# ML estimates for materials that may not exist

Calculations on NiMoAu in P21/m with ML-DFT-r2SCAN yield an interband ε_2 at 2 eV of 30.4. With ML-DFT-r2SCAN, we obtain for cubic InWNb6 in No. 200 an interband ε_2 at 2 eV of 27.5. With ML-DFT-r2SCAN, we obtain for Hf5Ti in P-62m an interband ε_2 at 2 eV of 26.0. Calculations on tetragonal AlBa2Zr2 in No. 127 with ML-DFT-r2SCAN yield an interband ε_2 at 2 eV of 17.7.